Task: estimate the ML-r2SCAN meta-GGA result for monoclinic ScIn7O12 (C2/c, No. 15).
Answer: compression modulus 170 GPa

Task: estimate the ML-r2SCAN meta-GGA result for hexagonal YCu6Ga4 (P-6m2, No. 187).
Answer: compression modulus 119 GPa

Task: estimate the ML-r2SCAN meta-GGA result for monoclinic La2Ru2GaSn (Cm, No. 8).
Answer: compression modulus 79 GPa

Q: What does ML-r2SCAN meta-GGA give for tetragonal Ag4VO4 (I-4, No. 82)?
A: The compression modulus is 73 GPa.

Q: What does ML-r2SCAN meta-GGA give for tetragonal YOsO (P4/nmm, No. 129)?
A: The compression modulus is 180 GPa.

Task: estimate the ML-r2SCAN meta-GGA result for tetragonal HgP2 (P43212, No. 96).
Answer: compression modulus 64 GPa

Q: What does ML-r2SCAN+rVV10 give for BeCd5Sb4 (Pbca)?
A: The compression modulus is 48.8 GPa.

Q: What does ML-r2SCAN+rVV10 give for monoclinic Au5Ge2Te7 (C2, No. 5)?
A: The compression modulus is 44.2 GPa.